Neural-network predictions for real and hypothetical materials (not simulated directly):

## CdCN₂(011̄2)/orthorhombic CsPbBr₃(010) interface
ML-r²SCAN+rVV10 results
remark: this method failed a lab check
work of separation: 0.49 J m⁻²

## Cu2AgAu (Cm)
ML-PBEsol + spin-orbit coupling results
intrinsic resistivity at 300 K: 3.15 uOhm cm

## amorphous arsenic-antimony-tellurium (26 at.% As, 16 at.% Sb and 58 at.% Te)
ML-r²SCAN+D3 results
remark: a learned potential made the glass
estimated energy gap excluding band tails: 0.96 eV

## amorphous Al0.6Pr0.4S1.5 on GaN
ML-r²SCAN with hybrid band edges results
remark: a learned potential made the glass; this method failed a lab check; 4f levels left out
conduction-band offset ΔE_c (Al₀.₆Pr₀.₄S₁.₅ minus GaN): 1.53 eV

## junction between β-Al₀.₅Ga₁.₅O₃ and β-In₁.₅Ga₀.₅O₃, strained to β-Al₁.₂₅In₀.₂₅Ga₀.₅O₃ (010)
an ML model of a dielectric-dependent hybrid + spin-orbit coupling results
remark: this method failed a lab check
VBO (β-Al₀.₅Ga₁.₅O₃ − β-In₁.₅Ga₀.₅O₃): -0.29 eV

## BaCeAsP (F4̄3m)
ML-r²SCAN+rVV10 results
estimated bandgap: 0.74 eV

## Ca₅Ge₃O₁₁ (P1̄)
ML-r2SCAN results
electronic contribution to the dielectric constant: 3.11

## LiB₃O₅(1 1 2̄) slab (P2₁)
ML-r2SCAN results
E_surf: 0.67 J m⁻²

## LaO₀.₉₁N₀.₃₉ gate dielectric on single-layer WS₂
ML-r²SCAN with hybrid band edges results
remark: a learned potential made the glass; this method failed a lab check
conduction-band offset ΔE_c (La₁O₀.₉₁N₀.₃₉ minus WS₂): 2.08 eV

## Mg₄VP₃O₁₄ (Pm)
ML-r2SCAN results
CBM effective mass: 17.7 m_0

## CeGdSb₂O₆ (Pma2), at 300 K
ML-r²SCAN+U results
phonon thermal conductivity of the isotopically pure crystal: 2.25 W/mK

## Mg14SnTe16 (Cm)
ML-r2SCAN results
electronic contribution to the dielectric constant: 5.60

## Co₅Si(0 2 1) slab (Cmmm)
ML-PBEsol results
electron work function: 4.64 eV

## Ru(101̄1)/RbYS₂(0001), lattice match 2
ML-r²SCAN+rVV10 with HSE06 band edges results
remark: this method failed a lab check
barrier height Φ_Bn: 2.90 eV

## PtCuAs (P4/nmm)
ML-HSE06 results
estimated bandgap: 0.00 eV

## HfBi₅ (Cmcm)
ML-HSE06 results
estimated bandgap: 0.00 eV